Calculated results with some random noise added

- wurtzite GaN, Mn at a Ga site next to an extra, interstitial F atom: approximate HSE06 (remark: Mn_Ga–F_i can rearrange into a lower defect) transition level above valence band (+2/+1) 0.07 eV
- β-Si3N4, nearest-neighbour pair of the O-on-N substitution and interstitial H: approximate HSE06 (remark: the host may rearrange around O_N(-1)) binding energy for O_N(-1) + H_i(-1) → O_N–H_i(-2) -0.52 eV
- monoclinic HfO2, niobium in place of one hafnium atom beside a La_Hf substitution: approximate HSE06 position of the -1/-2 level above the VBM 5.14 eV
- CdTe (F-43m), B_i, q = +3, zinc-blende: approximate r2SCAN migration barrier (in all three dimensions) 1.16 eV
- diamond, nitrogen atom occupying a carbon site paired with an O_C substitution: approximate HSE06 0/-1 ionization level above the VBM 4.52 eV
- Al2O3, Zr_i carrying total charge +4, θ-phase: approximate r2SCAN (remark: r2SCAN's barrier changed by +0.51 eV from the smaller supercell to the larger, so it may not be converged in the cell's size; In r2SCAN a form with the displaced host atom further from the guest, or the host further rearranged, lies up to 0.3 eV below the lowest compact form) energy barrier for diffusion (excluding formation) (along [0 1 0]) 1.86 eV
- rhombohedral LaAlO3, one Mg atom in place of a host Al atom adjacent to substitutional Mg on the Al site: approximate HSE06 (remark: the host may rearrange around Mg_Al–Mg_Al(0)) charge-conserving binding energy for Mg_Al(0) + Mg_Al(0) → Mg_Al–Mg_Al(0) 0.55 eV
- 4H-SiC, single B atom replacing C and Ge at a site normally held by Si side by side: approximate HSE06 Fermi-level-dependent binding energy at the conduction band's bottom -0.14 eV
- HfZrO4 (Pc), substitutional lanthanum on the zirconium sublattice next to a hydrogen interstitial, an ordered alloy: approximate HSE06 +1/0 ionization level above the VBM 0.44 eV
- Si (Fd-3m), vacancy-mediated arsenic diffusion, diamond-cubic, on Si's site, paired with a vacancy of Si, charge 0, unpaired electrons: 1: approximate r2SCAN hopping barrier for long-range diffusion (in all three dimensions) 0.89 eV
- HfSiO4 (I41/amd), C_O with a neighbouring V_O carrying total charge 0, zircon-type: approximate HSE06 (remark: In r2SCAN a form with the empty site further from the guest, or the host further rearranged, lies up to 0.8 eV below the lowest compact form) migration energy (along [1 0 0]) 1.87 eV
- α-quartz SiO2, Zr_Si-O_i complex: approximate HSE06 transition level above valence band (0/-1) 2.75 eV
- fluorite CaF2, complex of O at a F site and a H_i interstitial: approximate HSE06 transition level above valence band (+1/0) 1.96 eV
- SnO, -1 state of diffusing N interstitials, tetragonal: approximate r2SCAN (remark: In r2SCAN a form with the displaced host atom further from the guest, or the host further rearranged, lies up to 0.5 eV below the lowest compact form) hopping barrier for long-range diffusion (within the (0 0 1) plane) 1.6 eV
- rutile TiO2 (P42/mnm), F on O's site: approximate HSE06 (remark: sensitive to the host's soft mode) location of ε(+1/0) above the valence band edge 2.94 eV
- rutile SnO2, first-neighbour pair formed by a single O vacancy and Ta at a site normally held by Sn: approximate HSE06 complex binding energy for total charge +3 -0.94 eV
- m-ZrO2, nearest-neighbour configuration of F substituting for O and the V_Zr defect: approximate HSE06 (remark: F_O–v_Zr can rearrange into a lower defect; v_Zr can rearrange into a lower defect) binding energy when E_F lies at the conduction band's bottom 1.5 eV
- 2H-MoS2, N_S-O_S pair: approximate HSE06 (remark: N_S–O_S(0) has its parts in two layers) pair binding energy at total charge 0 -0.3 eV
- wurtzite ZnO, S on the O sublattice and N substituting for O on neighbouring sites: approximate HSE06 (remark: N_O–S_O can rearrange into a lower defect) binding energy of the +2 complex 0.94 eV
- β-Ga2O3 (C2/m), complex of one Hf atom in place of a host Ga atom and Zn at a site normally held by Ga at nearest-neighbour separation: approximate HSE06 binding energy in the neutral charge state 3.65 eV
- zinc-blende GaAs, substitutional Si on the Ga site paired with a single B atom replacing Ga at nearest-neighbour distance: approximate HSE06 binding energy, neutral complex from neutral partners -0.27 eV
- rutile GeO2, mobile interstitial Sb [+3]: approximate HSE06 migration barrier (in all three dimensions) 3.13 eV
- rock-salt MgO, complex of N at an O site and a Mg vacancy: approximate HSE06 (remark: N_O–v_Mg(+3) can rearrange into a lower defect; N_O–v_Mg can rearrange into a lower defect) position of the +3/+1 level above the VBM 0.79 eV
- diamond-cubic Ge, one B atom in place of a host Ge atom directly beside a single Sn atom replacing Ge: approximate HSE06 complex binding energy, B_Ge(-1) + Sn_Ge(0) → B_Ge–Sn_Ge(-1) 0.18 eV
- ZnS (F-43m), N_S bound to a nearest-neighbour S vacancy, q = -1, zinc-blende: approximate r2SCAN (remark: The lowest form's or the saddle's largest moves, in the smaller cell and then in HSE06, add up to over 0.8 Å, so HSE06's value is less sure) activation energy for migration (in all three dimensions) 3.39 eV
- zinc-blende ZnTe, Te vacancy beside a vacancy on the Te site: approximate HSE06 (remark: v_Te–v_Te can rearrange into a lower defect) +4/+2 ionization level above the VBM 0.52 eV
- bixbyite Sc2O3, N on the O sublattice directly beside F at a site normally held by O: approximate HSE06 transition level for +2/+1 relative to the VBM 1.38 eV
- sinoite (Si2N2O), C atom occupying a N site beside Al substituting for Si: approximate HSE06 -1/-2 level, VBM-referenced 3.53 eV
- TaN, Ge_Ta bound to a nearest-neighbour Ta vacancy, WC-type: approximate r2SCAN diffusion barrier (within the (0 0 1) plane) 3.5 eV
- zinc-blende AlAs, nearest-neighbour configuration of O occupying one As site and one C atom in place of a host As atom: approximate HSE06 binding energy for C_As(-1) + O_As(+1) → C_As–O_As(0) 0.54 eV
- BAs, interstitial He atom with charge 0, zinc-blende: approximate r2SCAN kinetic barrier to long-range diffusion (in all three dimensions) 0.93 eV
- ZnGaInO4 (P2/m), interstitial vanadium diffusion, ordered crystalline, charge state +4, unpaired electrons: 1: approximate r²SCAN (remark: In r2SCAN a form with the displaced host atom further from the guest, or the host further rearranged, lies up to 0.4 eV below the lowest compact form) migration barrier height along [0 1 0] 1.04 eV